Machine-learning estimates, not calculations

ML-estimated HSE06 gives substitutional Ga on the N sublattice beside substitutional Fe on the Al sublattice in wurtzite AlN (P63mc) a neutral binding energy of 1.31 eV.